Machine-learning estimates, not calculations

bixbyite scandia, Be interstitial defect neighboring a N dopant on an O site (Be_i–N_O)
functional: surrogate HSE06
remark: shallow levels aren't counted
transition level ε(+/-) measured from the VBM: 5.22 eV

theta-Al2O3 (C2/m), Be on Al's site next to Hf on Al's site
functional: surrogate HSE06
pair binding energy (Fermi energy at the valence band edge, positive if bound): -0.22 eV

anatase titanium dioxide (I41/amd), La dopant on a Ti site neighboring an In dopant on a Ti site (La_Ti–In_Ti)
functional: ML-estimated HSE06
remark: shallow levels aren't counted
transition level ε(2+/+) measured from the VBM: 0.65 eV

tungstenite (tungsten disulfide) (P63/mmc), Ti dopant on a W site neighboring a Ga dopant on a W site (Ti_W–Ga_W)
functional: estimated HSE06
remark: shallow levels aren't counted
transition level ε(0/-) measured from the VBM: 0.15 eV

4H-SiC (P63mc), Pt on Si's site next to interstitial Mn
functional: ML-predicted HSE06
remark: shallow levels aren't counted
transition level ε(-/2-) measured from the VBM: 2.74 eV

rutile germania (P42/mnm), Mn interstitial defect neighboring a Ti dopant on a Ge site (Mn_i–Ti_Ge)
functional: ML-estimated HSE06
remark: shallow levels aren't counted
transition level ε(4+/3+) measured from the VBM: 0.42 eV

monoclinic HfO2 (P21/c), Ba on Hf's site next to interstitial Ni
functional: ML-predicted HSE06
pair binding energy (neutral defects, positive if bound): 3.92 eV

monoclinic zirconium dioxide (P21/c), Zn dopant on a Zr site neighboring a Ba dopant on a Zr site (Zn_Zr–Ba_Zr)
functional: ML-predicted HSE06
pair binding energy (Ba_Zr⁰ + Zn_Zr⁰ -> (Ba_Zr–Zn_Zr)⁰, positive if bound): 1.77 eV

zinc-blende indium phosphide (F-43m), Se dopant on a P site neighboring a Hf dopant on an In site (Se_P–Hf_In)
functional: ML-predicted HSE06
pair binding energy (Hf_In⁺ + Se_P⁺ + 2 e⁻ -> (Hf_In–Se_P)⁰, positive if bound): -0.42 eV

LiTaO3 (R3c), Fe migration by the interstitial mechanism, rhombohedral, charge +3
functional: ML-HSE06
migration barrier: 1.8 eV

β-gallium(III) oxide, C interstitial defect neighboring a W dopant on a Ga site (C_i–W_Ga)
functional: surrogate HSE06
pair binding energy (Fermi energy at mid-gap, positive if bound): -0.68 eV

zinc monoxide (ZnO), complex of substitutional K on the Zn site and substitutional Si on the Zn site
functional: ML-HSE06
pair binding energy (K_Zn⁻ + Si_Zn²⁺ -> (K_Zn–Si_Zn)⁺, positive if bound): 1.18 eV

diamond cubic silicon, Be interstitial defect neighboring an Au substitutional (Be_i–Au_Si)
functional: ML-HSE06
pair binding energy (Au_Si⁰ + Be_i⁺ -> (Au_Si–Be_i)⁺, positive if bound): 1.35 eV

zinc-blende gallium phosphide, diffusion of the Zr_Ga-V_Ga complex, 2- charge state
functional: estimated r²SCAN
migration barrier: 2.14 eV

HfZrO4 (Pc), As on O's site next to K on Hf's site, an ordered alloy
functional: estimated HSE06
pair binding energy (Fermi level at the host's own trapped hole's level, positive if bound): 0.78 eV

disilicon dinitride oxide (Si2N2O) (Cmc21), K interstitial defect neighboring a H interstitial defect (K_i–H_i)
functional: estimated HSE06
pair binding energy (Fermi energy at the conduction band edge, positive if bound): -0.21 eV

alpha-quartz silica, O vacancy neighboring an Y dopant on a Si site (V_O–Y_Si)
functional: surrogate HSE06
remark: shallow levels aren't counted
transition level ε(2+/+) measured from the VBM: 0.04 eV

zinc-blende GaAs (F-43m), Ga on As's site next to Zr on Ga's site
functional: estimated HSE06
pair binding energy (Ga_As⁰ + Zr_Ga⁺ -> (Ga_As–Zr_Ga)⁺, positive if bound): 0.37 eV

2H-aluminum nitride, Si dopant on a N site neighboring an As dopant on an Al site (Si_N–As_Al)
functional: surrogate HSE06
pair binding energy (As_Al²⁻ + Si_N⁻ -> (As_Al–Si_N)³⁻, positive if bound): 0.57 eV

wurtzite beryllium oxide, diffusion of interstitial Re, 1+ charge state
functional: surrogate r²SCAN
migration barrier: 1.85 eV

zinc-blende Si0.5Ge0.5, Ge vacancy neighboring an In dopant on a Ge site (V_Ge–In_Ge), alloy in an ordered configuration
functional: ML-HSE06
pair binding energy (neutral defects, positive if bound): 0.82 eV

orthorhombic nickel monosilicide, diffusion of the F_Ni-V_Ni complex
functional: ML-r²SCAN
migration barrier: 2.2 eV

zinc-blende ZnS (F-43m), Hf on Zn's site next to Na on Zn's site
functional: ML-predicted HSE06
remark: shallow levels aren't counted
transition level ε(+/0) measured from the VBM: 2.88 eV

2H-tungsten diselenide, Co interstitial defect neighboring a Nb dopant on a W site (Co_i–Nb_W)
functional: ML-HSE06
pair binding energy (Fermi energy at the valence band edge, positive if bound): 0.5 eV